{"compound": "cubic Mg2PtCr intermetallic", "space_group": "F-43m", "system": "(100) surface", "method": "ML-r2SCAN meta-GGA", "surface energy [J/m2]": 1.23}
{"compound": "cubic Ru2Ga3Au intermetallic", "space_group": "Fd-3m", "method": "ML-r2SCAN meta-GGA", "plasma frequency [eV]": 3.06}
{"compound": "orthorhombic Ta3Fe4Si4 (tantalum iron silicide)", "space_group": "Immm", "system": "(121) surface", "method": "ML-r2SCAN meta-GGA", "work function [eV]": 4.56}
{"compound": "glassy Sc–La–Hf–O (22.4 at.% Sc, 13.8 at.% La, 3.1 at.% Hf and 60.6 at.% O)", "method": "ML-r2SCAN+rVV10", "remark": "a learned potential made the glass", "formation energy [eV/atom]": -3.77}
{"compound": "triclinic ZnAl2SnO6 (zinc aluminum tin oxide)", "space_group": "P1", "system": "neutral V_Al center, Al-rich", "method": "ML-r2SCAN meta-GGA", "defect formation energy [eV]": 12.27}
{"compound": "cubic ThLaCu4 intermetallic", "space_group": "F-43m", "system": "(311) surface", "method": "ML-RPBE", "adsorption energy of C by RPBE [eV]": 1.74}
{"compound": "tetragonal B2MoO5 (101)", "space_group": "I4/m", "system": "from the bulk band edges", "method": "ML-r2SCAN+U", "ionization energy [eV]": 6.49}
{"compound": "hexagonal Ti", "space_group": "P6_3/mmc", "system": "dilute Si impurity", "method": "ML-r2SCAN meta-GGA", "heat of solution from its element [eV]": -1.37}
{"compound": "triclinic Ba2Mn3ZnTe2O10 (01-1)", "space_group": "P-1", "method": "ML-r2SCAN+rVV10", "ionization energy [eV]": 3.94}
{"compound": "tetragonal Be15GaSi16As32 (310)", "space_group": "I-4", "method": "ML-RPBE", "adsorption energy of H by RPBE [eV]": -0.50}
{"compound": "Ag5(KF4)F4", "space_group": "I-4", "method": "ML-r2SCAN meta-GGA", "remark": "without LO-TO splitting", "top optical phonon [cm-1]": 400}
{"compound": "Al0.6875Ga0.3125As0.1875Sb0.8125/GaAs on GaAs(001)", "method": "ML-HSE06 + spin-orbit coupling", "remark": "this method failed a lab check", "electron barrier from the first layer into the second [eV]": -0.06}